Estimates from a network trained on simulations for known or invented materials (not simulated directly).

Q: What does ML-r2SCAN+D3 give for amorphous GaSiTe (atomic ratio Ga:Si:Te = 6:15:79) (remark: a learned potential made the glass)?
A: The formation energy is 0.02 eV per atom.

Task: estimate the ML-RPBE result for the (111) surface of Bi3Fe2Sc (Cmmm).
Answer: energy of adsorption of CO (GGA-RPBE) -1.08 eV

Q: What does an ML model of a learned potential give for amorphous Ge14Te42Se44?
A: The density ρ is 4.79 g/cm³.

Task: estimate the ML-r2SCAN+rVV10 result for SrF2 (111) (fluorite type) covered by Sn (100) (remark: this method failed a lab check).
Answer: work of interfacial separation per unit area 0.30 J/m^2